In2Mg2Ca2N [I41/amd], (001)-oriented surface by ML-DFT (PBEsol) → surface energy 0.85 J/m²
Cd5Na3 [P-3m1], (01-13)-oriented surface by ML-r2SCAN meta-GGA → surface energy 0.43 J/m²
Cu2VNbSi4 [P4mm] by ML-r2SCAN meta-GGA → K_0 174 GPa
Cu2SiO3 [Imm2] by ML-HSE06 hybrid DFT → optical dielectric constant 3.81
Y5B3Ir3 [Cmmm] by ML-r2SCAN, quasi-harmonic to first order → r2SCAN-calculated average linear thermal expansivity at room temperature 8.2 ×10⁻⁶ K⁻¹
magnesium germanium nitride [Pna21], lithium on the magnesium site (Li(Mg)) by ML-DD-RSH-CAM (remark: further charges may be stable) → (0/-1) acceptor level above the valence band 1.51 eV
In3AgAs2Se2 [P-4m2], silicon on the arsenic site (Si(As)) by ML-HSE06 hybrid DFT (remark: further charges may be stable) → (0/-1) acceptor level above the valence band 0.11 eV
NaH(100) [Fm-3m]/PbS(100) [Fm-3m] interface, fit 2 by ML-r2SCAN+rVV10 (remark: this method failed a lab check) → work of separation 0.42 J/m²